These calculated values have been blurred a little, so none is exact

| crystal | space group | system | functional | remark | result |
|---|---|---|---|---|---|
| hafnia | Pca2$_1$ | fluorine–titanium complex (F$_{\mathrm{O}}$–Ti$_{\mathrm{Hf}}$) | approximate HSE06 | - | (0/+) defect level above the top of the valence band 2.89 eV |
| 4H-silicon carbide | - | gallium–oxygen complex (Ga$_{\mathrm{Si}}$–O$_{\mathrm{i}}$) | approximate HSE06 | - | (-/0) defect level above the top of the valence band 1.27 eV |
| α-Al2O3 | R-3c | C on Al's site next to F on O's site | approximate HSE06 | C_Al–F_O can rearrange into a lower defect | binding energy of the complex (C$_{\mathrm{Al}}^{+}$ + F$_{\mathrm{O}}^{+}$ → (C$_{\mathrm{Al}}$–F$_{\mathrm{O}}$)$^{2+}$, energy cost of separating the pair) 0.42 eV |